Estimates, from a fitted model

Columns: ML-estimated a-axis length [Å]; ML-estimated bulk modulus [gigapascals]; ML-estimated highest phonon frequency [THz]; ML-estimated linear thermal expansion coefficient [10⁻⁶/K]
Cr6YSi6 [P6/mmm]: 5.62 150 13.8 11
Cs2KBH6 [Fm-3m]: 9.7 13 62.9 32
La3YO [Pm-3m]: 4.95 55 7.99 13
Co0.17Sn0.83O2 [P42/mnm]: 4.64 210 23.7 5.4
Ni2InCa [Fm-3m]: 6.4 77 7.35 17
IrBa4 [I41/amd]: 8.1 13 3.58 20
Zn0.91Ni0.09S [P63mc]: 4.05 74 10.7 7.9
La3AlNiS7 [P63]: 10.1 61 14.2 11
AgTb5Se8 [I-43d]: 10.1 70 6.58 11
Cu2Na [Fd-3m]: 7.2 67 7.46 24
Bi2Mg4O [I4/mmm]: 4.48 57 11.0 18
PbNi2Nb [Fm-3m]: 6.30 150 5.61 14
Y0.53Dy0.47PO4 [I41/amd]: 7.0 140 32.3 6.0
DyNaRb2Cl6 [Fm-3m]: 10.7 20 8.41 32
SnAg2CdTe4 [I-42m]: 6.4 39 5.53 6.4
ZnZr3C [Pm-3m]: 4.35 130 16.9 7.3
Lu0.23Tm0.77VO4 [I41/amd]: 7.1 140 27.1 4.8
FeCo4SiIn2 [I4/mcm]: 5.82 170 9.72 13
Dy0.85Y0.15S [Fm-3m]: 6.12 100 8.93 13
GaCa3Rb3P4 [P63mc]: 9.5 33 10.2 19
CaSi2Pt2 [P4/nmm]: 4.19 140 11.7 12
La2CuH2O2F3 [I41/acd]: 5.95 78 47.3 15
Ni5Ce2C3 [P4/mbm]: 7.0 150 21.8 10
Ba2Te2Cl2O5 [P-4]: 6.8 36 20.5 20